Surrogate-model predictions

compound	symmetry	case	theory	remark	transition level above valence band (+6/+5) [eV]
monoclinic hafnium oxide	P2_1/c, No. 14	Fe_i-Hf_i complex	ML-predicted DFT-HSE06	shallow levels aren't counted	1.73